Surrogate-model predictions

formula & space group & case & functional & remark & result \\
\hline
α-Al2O3 & R-3c & P on Al's site next to Y on Al's site & ML-HSE06 & shallow levels aren't counted & (2−/0) thermodynamic transition level above the valence band edge 6.04 eV \\
Si2N2O & Cmc21 & interstitial Cu next to interstitial O & ML-estimated HSE06 & shallow levels aren't counted & (0/1+) thermodynamic transition level above the valence band edge 1.86 eV \\
gallium antimonide & - & defect pair of Cl replacing Sb and Ga on the Sb site & estimated HSE06 & shallow levels aren't counted & (1−/0) thermodynamic transition level above the valence band edge 0.74 eV \\
indium phosphide & - & defect pair of As replacing In and Fe replacing In & ML-predicted HSE06 & shallow levels aren't counted & (1+/2+) thermodynamic transition level above the valence band edge 0.15 eV \\